Surrogate-model predictions for real and hypothetical materials

We ran ML-r2SCAN shifted to the HSE06 gap on Ba3Mn3As2Se4O8 [P-1] and found that its α_dir(589 nm) is 0.0 per μm. We ran ML-r2SCAN+rVV10 shifted to the HSE06 gap on triclinic C20H24Cl4S2O4Ba [P-1] and found that its α_dir(589 nm) is 0.0 per μm. When triclinic W3Nb4(PO4)6 [P-1] is calculated with ML-r2SCAN+U shifted to the HSE06 gap, the α_dir(589 nm) is 0.4 per μm. We ran ML-r2SCAN shifted to the HSE06 gap on rhombohedral Rb2AgGa3F12 [R-3m] and found that its α_dir(589 nm) is 0.0 per μm. When tetragonal VFe3Se3O16 [I4/mcm] is calculated with ML-r2SCAN+U shifted to the HSE06 gap, the α_dir(589 nm) is 0.0 per μm. We ran ML-r2SCAN shifted to the HSE06 gap on cubic Ni2Sb2O7 [Fd-3m] and found that its α_dir(589 nm) is 0.0 per μm. When monoclinic Sr2HoRuO6 [P21/c] is calculated with ML-r2SCAN shifted to the HSE06 gap, the α_dir(589 nm) is 0.0 per μm. We ran ML-r2SCAN+rVV10 shifted to the HSE06 gap on rhombohedral LiVO3 [R-3] and found that its α_dir(589 nm) is 0.0 per μm. We ran ML-r2SCAN+rVV10 shifted to the HSE06 gap on triclinic CsKAl6O4N4 [P1] and found that its α_dir(589 nm) is 0.0 per μm. We ran ML-r2SCAN+U+rVV10 shifted to the HSE06 gap on trigonal FeSnPuCl6 [P312] and found that its α_dir(589 nm) is 0.0 per μm. When cubic Fr2CsCrF6 [Fm-3m] is calculated with ML-r2SCAN+U shifted to the HSE06 gap, the α_dir(589 nm) is 0.0 per μm. We ran ML-r2SCAN shifted to the HSE06 gap on orthorhombic Na3PO2S2 [Pbca] and found that its α_dir(589 nm) is 0.0 per μm. When monoclinic Fr8BH2S2F9 [Pm] is calculated with ML-r2SCAN+rVV10 shifted to the HSE06 gap, the α_dir(589 nm) is 0.0 per μm. When orthorhombic GeB2O4 [Cccm] is calculated with ML-r2SCAN shifted to the HSE06 gap + spin-orbit coupling, the α_dir(589 nm) is 0.0 per μm. We ran ML-r2SCAN+U shifted to the HSE06 gap on tetragonal BeFeRuO4 [P4122] and found that its α_dir(589 nm) is 6.6 per μm. We ran ML-r2SCAN+U shifted to the HSE06 gap on NiVSbO6 [P-31c] and found that its α_dir(589 nm) is 0.0 per μm. We ran ML-r2SCAN shifted to the HSE06 gap on monoclinic SrAg2GeSe2S2 [C2] and found that its α_dir(589 nm) is 0.4 per μm. We ran ML-r2SCAN+rVV10 shifted to the HSE06 gap on C18H30Cl2N6O8 [P-1] and found that its α_dir(589 nm) is 0.0 per μm. We ran ML-r2SCAN+rVV10 shifted to the HSE06 gap on trigonal Cs3Sc2Br3Cl6 [P-3m1] and found that its α_dir(589 nm) is 0.0 per μm. When cubic Li6CaI2Br6 [Fm-3m] is calculated with ML-r2SCAN+U+rVV10 shifted to the HSE06 gap, the α_dir(589 nm) is 0.0 per μm. We ran ML-r2SCAN shifted to the HSE06 gap on monoclinic ZnB2O4 [C2/c] and found that its α_dir(589 nm) is 0.0 per μm. We ran ML-r2SCAN+rVV10 shifted to the HSE06 gap on rhombohedral Cs3Na2AgSb2 [R-3m] and found that its α_dir(589 nm) is 6.9 per μm. We ran ML-r2SCAN+rVV10 shifted to the HSE06 gap on monoclinic NaSrPSe4 [P21/m] and found that its α_dir(589 nm) is 0.0 per μm. When rhombohedral TmSc3O6 [R3] is calculated with ML-r2SCAN shifted to the HSE06 gap, the α_dir(589 nm) is 0.0 per μm.